# Estimates from a network trained on simulations for real and hypothetical materials (not calculations)

With ML-DFT (r2SCAN), we obtain for Pt9Ag3B5 (space group #189) a rigidity modulus of 48.8 GPa.